Surrogate-model predictions

When Ca<sub>3</sub>GeO (121) (Imma) covered by iron platinum (100) (P4/mmm) is calculated with ML-estimated r2SCAN+rVV10 (remark: this method failed a lab check: work of separation), the work of separation is 1.95 J/m².
We ran ML-estimated r2SCAN+rVV10 on dititanium nitride (110) (anti-rutile structure) covered by sodium (110) (remark: this method has passed no lab check, and failed one on pairs that react) and found that its work of separation is 1.16 J/m².
When carbon (110) (Fd-3m) covered by magnesium sulfide (100) (Fm-3m) is calculated with ML-estimated r2SCAN+rVV10, the work of separation is 0.69 J/m².
When antimony (01-15) (R-3m) covered by rhodium (111) (Fm-3m) is calculated with ML-estimated r2SCAN+rVV10, the work of separation is 2.5 J/m².
When cadmium diphosphide (100) (Pna2<sub>1</sub>) covered by CuBS<sub>2</sub> (101) (I-42d) is calculated with ML-estimated r2SCAN+rVV10, the work of separation is 0.98 J/m².
When P-6m2 NbN(10-10) on P4/mmm NbRu(111) is calculated with ML-estimated r2SCAN+rVV10, the work of separation is 4 J/m².
When Fd-3m ZnAl2O4(110) on F-43m SiGe(110) is calculated with ML-estimated r2SCAN+rVV10, the work of separation is 1.62 J/m².
We ran ML-estimated r2SCAN+rVV10 on N-terminated Ti<sub>3</sub>AlN (001) (antiperovskite structure) covered by iridium (001) (remark: this method has passed no lab check, and failed one on pairs that react) and found that its work of separation is 5.05 J/m².